A fitted model's guesses.

ML-r2SCAN+U+rVV10 run on Cu2Co5CrO10 [Pm, monoclinic] finished: shear modulus G = 72 GPa
ML-r²SCAN run on VGdSb6O19 [R3, rhombohedral], temperature: 300 finished: mean κ_lat at 300 K with no phonon–isotope scattering (r2SCAN phonon BTE) = 6.3 W/(m K)